- rhenium(0001)–molybdenum disilicide (101) (molybdenum disilicide type) interface: ML-r²SCAN+rVV10 (remark: this method failed a lab check) work of separation 4.5 J/m²
- BaOs/hafnium oxide interface: ML-r2SCAN (remark: a learned potential made the glass; this method failed a lab check) effective gate work function φ_m,eff 3.3 eV
- In4Hf3O12 in Pm, Zr on In's site: ML-HSE06 (remark: further charges may be stable) charge-state transition level (1+/0) referenced to the VBM 3.7 eV
- aluminum titanium carbide (AlTi4C3) in P63/mmc, #194, (10-10) surface: ML-r2SCAN N adsorption energy (r2SCAN) -2.3 eV
- GaTe in C2/m, C on Te's site, in the growth that favours it most: ML-r²SCAN+rVV10 with HSE06 band edges (remark: further charges may be stable) energy of defect formation with the Fermi level at the gap centre 2.8 eV
- cesium cerium niobium oxide (CsCe2NbO6) in P21/c, #14: ML-HSE06 static ε_r 25
- AlZrTe3 in R3m: ML-r²SCAN, quasi-harmonic to first order α_V/3 at room temperature (r2SCAN) 12 ppm/°C
- amorphous Fe68Zr32 oxide: ML-r²SCAN+rVV10 (remark: a learned potential made the glass) ρ 5.3 g/cc
- bcc In, single manganese impurity atom: ML-r2SCAN impurity solution energy relative to its pure element 0.4 eV
- Hf3Ba/hafnium silicate interface: ML-r2SCAN (remark: a learned potential made the glass; this method failed a lab check) effective gate work function φ_m,eff 3.6 eV
- chromium(100) [Im-3m]/zinc oxide (0001)B [P63mc] interface, fit 2: ML-r²SCAN+rVV10 (remark: this method failed a lab check) work of separation 3.0 J/m²
- WCo3Se2S2 in P42/mnm, #136, Nb incorporated on the W sublattice, at the allowed chemical potentials that minimize its formation energy: ML-r²SCAN+rVV10 with HSE06 band edges (remark: further charges may be stable) energy of defect formation with the Fermi level at the gap centre 0.5 eV